Output of a DFT surrogate for real and hypothetical materials (not simulated directly)

AuTc/a-Al2O3 gate stack by ML-r2SCAN (remark: a learned potential made the glass; this method failed a lab check) → effective gate work function φ_m,eff 4.7 eV
AuGa6In3Sc3Ho2 [P-4m2, no. 115], Ho/Au site exchange, charge: 0 by ML-r2SCAN → ΔE for site exchange of a nearby atom pair 1.9 eV
Ba7Mn4Sn7O29 [P-6m2], at 300 K by ML-r2SCAN+U → κ_L (isotopically pure) 6 W/(m K)
Pd (111) on a LaGaO3 (120) (orthorhombic perovskite structure) substrate by ML-r2SCAN+rVV10 with HSE06 band edges → Schottky barrier to the conduction band 3.0 eV